Surrogate-model predictions

ML-predicted HSE06 run on 4H-SiC (P63mc), P substituting for C next to one Sc atom in place of a host C atom finished: binding energy when E_F lies at mid-gap = 0.32 eV
ML-estimated HSE06 run on polar orthorhombic HfO2, interstitial Be next to interstitial Hf finished: complex binding energy, Be_i(0) + Hf_i(-2) → Be_i–Hf_i(-2) = 1.08 eV